| crystal | theory | remark | electron barrier [eV] |
|---|---|---|---|
| PuBr3-type DyCl3(010) covered by cubic CoGa(110) | ML-r2SCAN+rVV10 with HSE06 band edges | this method failed a lab check; 4f levels left out | 0.75 |
| Fm-3m Pd(111) on Pnma GeSe(100) | ML-r2SCAN+rVV10 with HSE06 band edges | this method failed a lab check | 0.58 |
| chalcopyrite CaGeN2(110) covered by hexagonal NbSe2(0001) | ML-r2SCAN+rVV10 with HSE06 band edges | this method failed a lab check | 3.33 |
| rhombohedral Y6WO12(10-11) covered by cubic TiN(100) | ML-r2SCAN+rVV10 with HSE06 band edges | this method failed a lab check | 0.43 |